# Properties predicted by machine learning for known or invented materials

We ran ML-DFT (r2SCAN) on Ce2O2F3 [C2/c] and found that its estimated band gap is 0.00 eV.
We ran an ML model of a learned potential on SiMgTiON glass (31.6 at.% Si, 3.3 at.% Mg, 2.2 at.% Ti, 46.5 at.% O and 16.3 at.% N) and found that its density is 2.56 g/cm³.
We ran ML-hybrid DFT (HSE06) on CaZn3(CO3)4 [R32] and found that its electronic permittivity is 2.90.
We ran ML-r²SCAN+rVV10 on KBa2TcO6 (100) [P21/c] and found that its ionization energy is 4.58 eV.
We ran ML-HSE06 with spin-orbit coupling where it matters, over all directions on LuAl5C4O [R3m] and found that its mean electron effective mass is 0.40 m_e.
We ran ML-DFT (r2SCAN) on Ba2CaW2O9 [Pccn] and found that its mean electron effective mass is 1.92 m_e.
When strontium silicon oxide glass (Sr0.67Si0.33O1.33) is calculated with ML-DFT (r2SCAN) (remark: a learned potential made the glass), the formation energy is -3.16 eV/atom.
We ran ML-DFT (r2SCAN) on HfTi2Au6 [C2/m] and found that its estimated band gap is 0.00 eV.